Learned estimates of DFT results for materials that may not exist.

Compound; Space group; Case; Method; Remark; Result
amorphous Hf0.49Pb0.3Al0.21O1.595; -; -; ML-r2SCAN+rVV10; a learned potential made the glass; formation energy -3.04 eV/atom
SiAs2Se5; C2/m; -; ML-r2SCAN+rVV10; -; hole mass 0.77 m_e
RbW2O6; Cmmm; -; ML-DFT (r2SCAN); -; shear modulus 62 GPa
RhGaO3; Pnma; -; ML-DFT (r2SCAN); -; mean lattice thermal conductivity with one isotope of each element at 300 K by the Boltzmann equation in r2SCAN 14.2 W/(m K)
cubic LaBi (100)/orthorhombic GeSe (100); -; -; ML-r2SCAN+rVV10 with HSE06 band edges; this method failed a lab check; electron barrier 0.56 eV
LaMg2Pd; Cmcm; -; ML-DFT (r2SCAN); -; resistivity at 300 K 44.5 μΩ cm
C2N2; Pa-3; (111) face; ML-DFT (r2SCAN); -; surface energy 0.06 J/m²
amorphous P18Se82; -; -; ML-r2SCAN+rVV10; a learned potential made the glass; Young's modulus 13.0 GPa
Ta5Pd3Se; P4/nmm; -; ML-r2SCAN+rVV10; -; bulk modulus 114 GPa
amorphous SiYBOxNy (Si:Y:B = 70:17:13, O:N = 68:32); -; -; ML-r2SCAN+rVV10; a learned potential made the glass; density 3.04 g/cm³
K2Ba2MgO4; Pmm2; -; ML-DFT (r2SCAN); -; mean lattice thermal conductivity with one isotope of each element at 300 K by the Boltzmann equation in r2SCAN 2.03 W/(m K)
La3P; P63/mmc; -; ML-DFT-PBEsol; -; bulk modulus 38.9 GPa
amorphous Si66Ti34 oxide; -; -; ML-hybrid DFT (HSE06); a learned potential made the glass; estimated gap with tail states 4.75 eV
Mg2MoO4; Fddd; (111) face, from the bulk band edges; ML-DFT (r2SCAN); -; ionization potential 3.97 eV
P-4m2 AlInP2(100) [zincblende (110)] on F-43m GaAs(110), fit 2; -; -; ML-r2SCAN+rVV10 with HSE06 band edges; -; valence offset (film less substrate) -0.67 eV
BaMn5; P6/mmm; (10-11) surface; ML-DFT (r2SCAN); -; work function 2.79 eV
ScVLu4; P6/mmm; -; ML-DFT (r2SCAN); -; resistivity at 300 K 90 μΩ cm
cubic Y2O3 (110)/cubic YNiBi (110) heterostructure; -; -; ML-r2SCAN+rVV10 with HSE06 band edges; -; valence offset (film less substrate) -4.20 eV
ZrTe2O8; P2; K_i center; an ML model of the study of a defect (r2SCAN, against HSE06's band edges, with one trapped carrier's self-interaction removed); further charges may be stable; defect's formation energy in mid-gap, under the growth that favours it 1.38 eV
Hf2VAl3; R-3m; -; ML-DFT (r2SCAN); -; plasma frequency 2.15 eV
BaMgZn2F8; P-1; (112) face, from the bulk band edges; ML-DFT (r2SCAN); -; ionization potential 8.39 eV
Tm2S3; C2/m; -; ML-r2SCAN+rVV10; -; energy of formation -2.40 eV per atom
In (101) deposited on LaInO3 (010); -; -; ML-r2SCAN+rVV10 with HSE06 band edges; -; electron barrier 1.53 eV
Ir3V2O10; P42/mnm; -; ML-DFT (r2SCAN); -; estimated band gap 0.00 eV